Estimated by a model fitted to DFT

beta-SiC, O in place of one C atom paired with Ti substituting for Si by estimated HSE06 -> complex binding energy, O_C(0) + Ti_Si(0) → O_C–Ti_Si(0) 1.17 eV
monoclinic ZrO2, Hf on the Zr site paired with Te in place of one O atom by estimated HSE06 -> defect-pair binding energy for Hf_Zr(0) + Te_O(+2) → Hf_Zr–Te_O(+2) 0.11 eV